A fitted model's guesses for real and hypothetical materials:

[ML-r²SCAN+rVV10] cubic TaIr3(100) grown on cubic PbF2(111) (remark: this method failed a lab check): work of separation = 1.51 J/m²